triclinic Ti2O(PO4)2·2H2O (space group P-1); ML-HSE; predicted bandgap: 4.69 eV
Ge12SbP (space group C2/c); ML-r²SCAN; effective mass of holes: 0.266 m_e
triclinic O32PdSn8Zn15 (space group P-1); ML-r²SCAN; bulk modulus B0: 159 GPa
InGaAs2(100) [zincblende (110)] with a MnAl(001) overlayer, fit 2; ML-r2SCAN+rVV10 (remark: this method failed a lab check); work of separation: 2.07 J m-2
rhombohedral F3NaSr (space group R3c); ML-r²SCAN; effective mass of holes: 13.7 m_e
tetragonal Cu6Ga2Hf3Ni18Sc3 (space group P4/mmm); ML-r²SCAN; plasma energy: 2.82 eV
Ca3Hg2Se5 (space group I-4m2), (1110) surface, from the bulk band edges; ML-HSE; VBM depth below vacuum: 5.66 eV
BaCaTe4 (space group P4/nbm), Sc on Ba's site; ML-r2SCAN+rVV10 with HSE06 band edges (remark: further charges may be stable); (0/-) acceptor level above the valence band: 0.68 eV
V4WSn3 (space group I4/mcm); ML-r²SCAN (remark: without LO-TO splitting); ω_max(Γ): 295 cm-1
cubic AlNiPd2 (space group Fm-3m); ML-r²SCAN; electron-phonon resistivity at 300 K: 11.4 uOhm cm
triclinic BiO5SrV (space group P-1); ML-r²SCAN; static εr: 13.8
monoclinic HfLuN4Ta (space group P21/c), (111) face; ML-r²SCAN; VBM depth below vacuum: 4.41 eV
AlN(10-10)/tetragonal GeO2(100) stack; ML-r2SCAN+rVV10 with HSE06 band edges; valence band offset of the film with respect to the substrate: 1.55 eV
K2BeF4 (space group Pnma); ML-r2SCAN+rVV10; me*: 0.59 m_e
Li–As–Te glass (10 at.% Li, 11 at.% As and 79 at.% Te); ML-r2SCAN with HSE06's shift (remark: a learned potential made the glass; this method failed a lab check); predicted Tauc-plot optical bandgap: 0.63 eV
cubic AlFe2Sc (space group Fm-3m); ML-r²SCAN; rigidity modulus: 44.8 GPa
Ge–Te–Se glass (12 at.% Ge, 17 at.% Te and 71 at.% Se); ML-r2SCAN+rVV10 (remark: a learned potential made the glass); volumetric mass density: 4.53 g/cm³
Ti4Mn14Ni7Rh7N12 (space group P4/mmm), neutral N vacancy, N-rich; ML-r²SCAN; formation energy E_f: 0.89 eV
tetragonal AgCdCuSiTe4 (space group I-4), evaluated at temperature T = 300 K; ML-r2SCAN+rVV10; κ_lat without phonon-isotope scattering: 1.96 W/(m·K)
amorphous Sb54Al29Sr17 oxide; an ML model of a learned potential; volumetric mass density: 4.19 g/cm³
Al0.125Ga0.875Sb/In0.4375Al0.3125Ga0.25As interface, pseudomorphic on GaSb(001); ML-HSE06 + SOC (remark: this method failed a lab check); conduction band offset of the second layer with respect to the first layer: -0.59 eV
Bi2Ga4O9 (space group P21212), temperature: 300; ML-r²SCAN; isotropic average of the lattice thermal conductivity tensor at room temperature without isotopic disorder (phonon Boltzmann equation, r2SCAN meta-GGA): 1.84 W/(m·K)
Ir(111) on a MoC(10−10) substrate; ML-r2SCAN+rVV10 (remark: this method failed a lab check); work of separation: 5.09 J m-2
TaAlOx glass (Ta:Al = 63:37); ML-r2SCAN with HSE06's shift (remark: a learned potential made the glass; this method failed a lab check); predicted Tauc-plot optical bandgap: 4.83 eV